Estimated by a model fitted to DFT

ML-estimated r²SCAN+rVV10 run on Ir₄Si₅(001) (P2₁/m)/Sr₂Nb₅O₉(001) (P4/mmm) interface finished: work of separation (WoS) = 1.38 J/m2
ML-estimated r²SCAN+rVV10 run on Pb(111) on a TeO₂(101) substrate (remark: this method failed a lab check: a work of adhesion's change between two substrates) finished: interfacial cleavage energy = 0.36 J/m2
ML-estimated r²SCAN+rVV10 run on ZrTe₃(001) (P2₁/m)/Cu(110) (Fm3̄m) interface finished: work of separation (WoS) = 1.28 J/m2
ML-estimated r²SCAN+rVV10 run on Nb₃Te₄(101̄0) (P6₃/m)/TiO₂(101) (I4₁/amd) interface (remark: this method failed a lab check: work of separation) finished: work of separation (WoS) = 1.25 J/m2
ML-estimated r²SCAN+rVV10 run on PdSi(101) (Pnma)/Ru₂B₃(101̄0) (P6₃/mmc) interface finished: work of separation (WoS) = 3.12 J/m2
ML-estimated r²SCAN+rVV10 run on MoTe₂(0001) (P6₃/mmc)/RbLuSe₂(101̄4) (R3̄m) interface finished: work of separation (WoS) = 0.34 J/m2
ML-estimated r²SCAN+rVV10 run on CaAgAs(0001) (P6̄2m)/RbLaS₂(0001) (R3̄m) interface finished: work of separation (WoS) = 0.82 J/m2
ML-estimated r²SCAN+rVV10 run on I4/mcm W2B(211) on I4/mmm K2MgH4(001) (remark: this method failed a lab check: work of separation) finished: work of separation (WoS) = 1.06 J/m2
ML-estimated r²SCAN+rVV10 run on MoSe₂(0001) (P6₃/mmc)/XeF₄(102̄) (P2₁/c) interface finished: work of separation (WoS) = 0.25 J/m2
ML-estimated r²SCAN+rVV10 run on Zr₂InN(0001) (P6₃/mmc)/YSi₂(103) (I4₁/amd) interface finished: work of separation (WoS) = 3.35 J/m2
ML-estimated r²SCAN+rVV10 run on NiAl(110) (Pm3̄m)/SrNb₄O₆(001) (P4/mmm) interface finished: work of separation (WoS) = 1.53 J/m2
ML-estimated r²SCAN+rVV10 run on Fd-3m YRh2(111) on F-43m InSb(100) (remark: this method failed a lab check: work of separation) finished: work of separation (WoS) = 2.86 J/m2
ML-estimated r²SCAN+rVV10 run on Ca(111) on Ca-ended CaZrO3(010) (orthorhombic perovskite structure) (remark: this method failed a lab check: a work of adhesion's change between two substrates) finished: interfacial cleavage energy = 0.97 J/m2
ML-estimated r²SCAN+rVV10 run on Cu₃VS₄(110) (P4̄3m)/LaFeO₃(100) (Pnma) interface finished: work of separation (WoS) = 1.01 J/m2
ML-estimated r²SCAN+rVV10 run on NiB(010) (Cmcm)/Ni₃P(110) (I4̄) interface finished: work of separation (WoS) = 3.79 J/m2
ML-estimated r²SCAN+rVV10 run on R-3m Sb(01-15) on P4/mmm NbIr(110) finished: work of separation (WoS) = 2.54 J/m2
ML-estimated r²SCAN+rVV10 run on I4/mmm Pt2Si(101) on Cmcm Gd3NbO7(010) (remark: this method failed a lab check: work of separation) finished: work of separation (WoS) = 1.1 J/m2
ML-estimated r²SCAN+rVV10 run on C2/m BaBiO3(001) on 6H SiC(0001)A finished: work of separation (WoS) = 3.51 J/m2
ML-estimated r²SCAN+rVV10 run on P6/mmm NbB2(10-11) on P-3m1 CaZn2As2(10-11) (remark: this method failed a lab check: work of separation) finished: work of separation (WoS) = 1.05 J/m2
ML-estimated r²SCAN+rVV10 run on P63mc CdSe(11-20) on C2/c ZrMo2O8(20-1) finished: work of separation (WoS) = 0.47 J/m2
ML-estimated r²SCAN+rVV10 run on SrSb₂O₆(101̄1) (P3̄1m)/KErS₂(0001) (R3̄m) interface finished: work of separation (WoS) = 0.44 J/m2
ML-estimated r²SCAN+rVV10 run on Fm-3m CoSi2(111) on P3121 GaAsO4(0001) (remark: this method failed a lab check: work of separation) finished: work of separation (WoS) = 1.16 J/m2
ML-estimated r²SCAN+rVV10 run on C2/m NbSb2(20-1) on P4/mmm NbIr(100) finished: work of separation (WoS) = 2.98 J/m2
ML-estimated r²SCAN+rVV10 run on Pb(100) (Fm3̄m)/ZrS(001) (P4/nmm) interface finished: work of separation (WoS) = 0.78 J/m2